Values estimated by a neural network for possibly hypothetical materials

Sc4MgPd2Ag [R-3] / ML-DFT (r2SCAN) / shear modulus 26 GPa
cubic double perovskite Sr2InSbO6 / ML-DFT (r2SCAN) / mean electron mass 0.26 m_e